Estimates, from a fitted model

compound | ML-estimated highest zone-centre phonon frequency [cm⁻¹]
BiNbO₆Sr₂: 760
Hf₀.₉₈Zr₀.₀₂SiO₄: 1000
Li₂NiO₁₈Ta₄W₂: 970
Cl₈PtY₂: 360
C₂F₂O₁₁Te₄: 1300
AsH₉La₄N₄Se₇: 2300
AgBa₂I₅: 120
Te₀.₉₆HgS₀.₀₄: 180
BiGa3O6 (space group C2/m): 820
BeSn3S4: 520
Ba₀.₉₈Sr₀.₀₂AlGeH: 1200
CdCsTe₃Y: 180
AgB₂Li: 1100
SmSiSe: 330
MgZnTe2: 270
monoclinic Li₂O₃Se (space group P2₁/c, No. 14): 850
BaNd2S4: 310
K₂MnS₄: 470
Ga₃H₁₄Li₃Na₂: 1800
Na₀.₉₇Li₀.₀₃C: 1900
TiFeBi0.92Sm0.08PbO6: 710
K₀.₁₁H₀.₁₅Mn₀.₉₈Mg₀.₀₂O₂.₀₅: 1000
BaTc2PHO8: 1700
KLi14P6N15: 1100